Estimates for ideal, clean interfaces

Crystal & Method & Remark & Work per unit area to separate the interface into two free surfaces [J m⁻²] \\
\hline
P63/mmc Zr2InN(0001) on P63/mmc BN(0001) & estimated r2SCAN+rVV10 & this method failed a lab check: work of separation & 0.45 \\
orthorhombic SrHfO3(001) with a tetragonal Ba2CaWO6(112) overlayer & estimated r2SCAN+rVV10 & - & 3 \\
tetragonal HfH2(101) with a cubic ZrMo2(100) overlayer & estimated r2SCAN+rVV10 & - & 3.11 \\
rhombohedral RbLaS2(10-14) with a cubic RbCaF3(100) overlayer & estimated r2SCAN+rVV10 & - & 0.84 \\